Estimates, from a fitted model

# ML-estimated relative permittivity; ML-estimated highest phonon frequency [cm⁻¹]; ML-estimated incompressibility [GPa]; ML-estimated thermal conductivity [W/(m K)]; ML-estimated band gap [electron-volts]
BaSnS3 is 16.4, 342, 53, 1.02, 1.69
LiGe2BiO6 is 13.8, 898, 69, 1.81, 3.62
Zn0.92Cd0.08O is 8.7, 569, 140, 13.8, 3.00
KHoGeO4 is 9.9, 820, 80, 2.94, 5.31
Cs5Te2Cl13 is 6.8, 284, 13, 0.456, 2.90
NiY2S4 is 16.1, 378, 73, 1.88, 1.30
Sm4SbBrO8 is 16.9, 708, 120, 1.51, 4.04
Sr3As2ZnO9 is 12.6, 881, 100, 2.04, 4.64